Estimates for ideal, clean interfaces

P21/m ZrTe3(001) on Cmcm NiB(010) by ML-r²SCAN+rVV10 => ideal work of separation (W$_{sep}$) 1.06 J/m2
Na(111) on top of Pt$_{3}$Te$_{4}$(0001) by ML-r²SCAN+rVV10 => ideal work of separation (W$_{sep}$) 0.92 J/m2
Cu$_{2}$SnTe$_{3}$(121) on top of CaMg$_{2}$Sb$_{2}$(10$\bar{1}$1) by ML-r²SCAN+rVV10 (remark: this method failed a lab check: work of separation) => ideal work of separation (W$_{sep}$) 0.59 J/m2
TiIr$_{3}$(100) on top of Ru(10$\bar{1}$0) by ML-r²SCAN+rVV10 => ideal work of separation (W$_{sep}$) 5.93 J/m2
PrMg(111) on top of Ti$_{2}$AlC(0001) by ML-r²SCAN+rVV10 => ideal work of separation (W$_{sep}$) 2.57 J/m2
R-3m Sb2Te3(0001) on C2/m AlNbO4(001) by ML-r²SCAN+rVV10 => ideal work of separation (W$_{sep}$) 0.27 J/m2
WTe$_{2}$(001) on top of W$_{2}$B(211) by ML-r²SCAN+rVV10 => ideal work of separation (W$_{sep}$) 1.26 J/m2
Nb$_{6}$C$_{5}$(110) on top of Ti$_{5}$Se$_{4}$(110) by ML-r²SCAN+rVV10 => ideal work of separation (W$_{sep}$) 2.01 J/m2
fcc Co(110) on top of Ag$_{3}$Sn(100) by ML-r²SCAN+rVV10 => ideal work of separation (W$_{sep}$) 2.75 J/m2
Mg$_{2}$V$_{2}$O$_{7}$(001) on top of CsBr(110) by ML-r²SCAN+rVV10 => ideal work of separation (W$_{sep}$) 0.35 J/m2
Cu$_{2}$SiS$_{3}$(010) on top of NaInSe$_{2}$(10$\bar{1}$1) by ML-r²SCAN+rVV10 => ideal work of separation (W$_{sep}$) 0.34 J/m2
hexagonal NbN(10$\bar{1}$0) on top of BaSe$_{3}$(100) by ML-r²SCAN+rVV10 (remark: this method failed a lab check: work of separation) => ideal work of separation (W$_{sep}$) 0.36 J/m2
Pt(111) on top of SrSi$_{6}$N$_{8}$(100) by ML-r²SCAN+rVV10 (remark: this method failed a lab check: work of separation) => ideal work of separation (W$_{sep}$) 2.46 J/m2
Ni$_{3}$Se$_{2}$(10$\bar{1}$1) on top of Ca$_{3}$SnO(100) by ML-r²SCAN+rVV10 (remark: this method failed a lab check: work of separation) => ideal work of separation (W$_{sep}$) 1.14 J/m2
Fm-3m TiC(100) on I4/mmm PbF4(001) by ML-r²SCAN+rVV10 (remark: this method failed a lab check: work of separation) => ideal work of separation (W$_{sep}$) 1.61 J/m2
P63/mmc Ti3AlC2(0001) on Ibam SiS2(010) by ML-r²SCAN+rVV10 (remark: this method failed a lab check: work of separation) => ideal work of separation (W$_{sep}$) 2.78 J/m2
Cu$_{2}$CdGeTe$_{4}$(001) on top of TmOI(001) by ML-r²SCAN+rVV10 => ideal work of separation (W$_{sep}$) 0.22 J/m2
P4mm PbTiO3(100) on Pna21 ZnCl2(100) by ML-r²SCAN+rVV10 => ideal work of separation (W$_{sep}$) 0.79 J/m2
I4/mmm In(110) on P-6m2 WC(11-20) by ML-r²SCAN+rVV10 => ideal work of separation (W$_{sep}$) 2.44 J/m2
film of Ag(001) on SrO(110) by ML-r²SCAN+rVV10 (remark: this method failed a lab check: a work of adhesion's change between two substrates) => separation work 0.99 J/m2
YNi$_{2}$(100) on top of MnGa(001) by ML-r²SCAN+rVV10 => ideal work of separation (W$_{sep}$) 3.36 J/m2
NaCl(100) on top of hexagonal MoS$_{2}$(0001) by ML-r²SCAN+rVV10 => ideal work of separation (W$_{sep}$) 0.26 J/m2
cubic GeTe(100) on top of OsP$_{2}$(101) by ML-r²SCAN+rVV10 => ideal work of separation (W$_{sep}$) 1.73 J/m2
CuInSe$_{2}$(103) on top of Cu$_{2}$CdSnS$_{4}$(103) by ML-r²SCAN+rVV10 => ideal work of separation (W$_{sep}$) 1.34 J/m2